Rough figures, taken from calculations and perturbed at random.

Approximate DFT-HSE06 puts the binding energy (positive if they attract) (between neutral defects) for C on Si's site next to interstitial F in α-quartz SiO2 (P3221) (remark: C_Si–F_i(0) can rearrange into a lower defect; C_Si–F_i can rearrange into a lower defect; F_i can rearrange into a lower defect) at 0.8 eV.
According to approximate DFT-r2SCAN, the segregation energy (from the interior of Si0.5Ge0.5) for a substitutional Te impurity (Ge or Si site) at the Si₀.₅Ge₀.₅-on-Si(001) interface (impurity sheet density 1.69×10¹⁴ cm⁻²) (remark: the alloy is an ordered stand-in) equals about -0.10 eV.
Within the approximate DFT-HSE06 approximation, the transition level above valence band (0/-2) for the Sr_Zr–Sr_Zr pair in monoclinic ZrO₂ (P2₁/c) (remark: the host may rearrange around Sr_Zr–Sr_Zr(0); the host may rearrange around Sr_Zr–Sr_Zr(-2)) takes the value about 1.6 eV.
Within approximate DFT-r2SCAN, the top of the highest hop in which the guest moves for Si migration by the vacancy mechanism in TaC (Fm-3m, rock-salt, on Ta's site, paired with a vacancy of Ta) (remark: The lowest form has the vacancy as far from the guest as the definition allows, so they may repel, and be kept together only by the definition) comes to 0.90 eV.
If you need the binding energy (positive if they attract) (between neutral defects) for the Y_Sn–Y_Sn pair in tetragonal SnO, approximate DFT-HSE06 gives about 0.5 eV.
Note on the O_F–V_F pair in alpha-CaF₂ (remark: the host may rearrange around O_F–v_F(+2); the host may rearrange around O_F(+1)): binding energy (positive if they attract) (O_F(+1) + v_F(+1) → O_F–v_F(+2)) with approximate PBE0 is -0.50 eV.
Property: valence offset (film less substrate); system: a C2/m As₂Te₃(201)/F4̄3m ZnSe(110) stack; approximate r2SCAN+rVV10 with HSE06 band edges value: 0.45 eV.
What does approximate r2SCAN+rVV10 with HSE06 band edges give for the electron barrier from the lower sheet into the upper of monolayer CdCl₂ stacked on monolayer GaS? 0.20 eV.
Within the approximate DFT-HSE06 approximation, the metastable transition level above valence band (-1/-2) for the Si_Hf–Si_Hf pair in orthorhombic HfO₂ (Pca2₁) takes the value 3.23 eV.
